# Predictions of a model fitted to DFT (not calculations)

ML-r2SCAN+rVV10 with HSE06 band edges predicts that the Pb2ZrTiO6(100) [perovskite (110)]/cubic ZnS(110) interface has a valence offset (film less substrate) of -0.9 eV.